ML-r²SCAN predicts that Ba₂PuS₃F₂ [Pnma] (T = 300 K) has a tunnelling percent of conductivity of 8.